compound; space group; method; resistivity × MFP, worst axis [×10⁻¹⁶ Ω m²]
Sr2Mg20Sc7Zn4Ga5; R3m; ML-DFT-r2SCAN; 33.8
BaLaAg2Ge2; P-3m1; ML-DFT-r2SCAN; 98
La6Sb2SeS3; C2/m; ML-r2SCAN+rVV10; 35.8
Y2Zr2Co15B9; P-42m; ML-DFT-r2SCAN; 39.9
Ca4Mg3ZnNi3Sn8; P1; ML-DFT-r2SCAN; 33.5
Zr2Ni18Pb4Au; Cmmm; ML-DFT-r2SCAN; 30.3
TaPdB; Pnma; ML-DFT-r2SCAN; 63
Ni5Ag6Ga; Immm; ML-DFT-r2SCAN; 14.2
ScY2Cu2; P4/mbm; ML-DFT-r2SCAN; 21.1
ZnHf2Co2; P4/mbm; ML-DFT-r2SCAN; 20.1
La6CoRhPt2; R3; ML-DFT-r2SCAN; 34.3
Pd2Fe3Zn; P4/mmm; ML-DFT-r2SCAN; 13.1